Values estimated by a neural network for possibly hypothetical materials (not simulated directly).

Compound; Functional; Remark; n-SBH [eV]
TaSe2/monolayer α-In2Se3 (tetrahedral In down) contact; ML-r2SCAN+rVV10 with HSE06 band edges; this method failed a lab check; 1.29
Ti2CCl2/monolayer SnS2 contact; ML-r2SCAN+rVV10 with HSE06 band edges; this method failed a lab check; 0.25
monolayer MoSi2N4 on VS2; ML-r2SCAN+rVV10 with HSE06 band edges; this method failed a lab check; 1.86
monolayer WSSe (Se side down) on RuAl(110); ML-r2SCAN+rVV10 with HSE06 band edges; this method failed a lab check; 1.00
Cr(110)/monolayer BiOI contact; ML-r2SCAN+rVV10 with HSE06 band edges; this method failed a lab check; -0.63
monolayer SnO on Rh(100); ML-r2SCAN+rVV10 with HSE06 band edges; this method failed a lab check; 2.08
Cu(100)/monolayer GeSe contact; ML-r2SCAN+rVV10 with HSE06 band edges; this method failed a lab check; 0.81
WSi2(110)/monolayer Sb2Te3 contact; ML-r2SCAN+rVV10 with HSE06 band edges; this method failed a lab check; -0.22
Cd(10-10)/monolayer MoSSe (Se side down) contact; ML-r2SCAN+rVV10 with HSE06 band edges; this method failed a lab check; 0.68
Fe(110)/monolayer ZrSe3 contact; ML-r2SCAN+rVV10 with HSE06 band edges; this method failed a lab check; 0.15
Cu(100)/monolayer BiOBr contact; ML-r2SCAN+rVV10 with HSE06 band edges; this method failed a lab check; -0.51
Re(10-10)/monolayer ZrS2 contact; ML-r2SCAN+rVV10 with HSE06 band edges; this method failed a lab check; 0.69
Cr(110)/monolayer GeSe contact; ML-r2SCAN+rVV10 with HSE06 band edges; this method failed a lab check; 1.04
Co(10-10)/monolayer BiOCl contact; ML-r2SCAN+rVV10 with HSE06 band edges; this method failed a lab check; -0.36
Al(111)/monolayer SnS2 contact; ML-r2SCAN+rVV10 with HSE06 band edges; this method failed a lab check; 0.88
Mo(111)/monolayer MoSi2N4 contact; ML-r2SCAN+rVV10 with HSE06 band edges; this method failed a lab check; -0.05